Estimates from a network trained on simulations (not calculations).

## Fm-3m Rh(100) on R-3m Bi2Se3(0001)
ML-r2SCAN+rVV10 results
remark: this method failed a lab check
separation work: 2.21 J m-2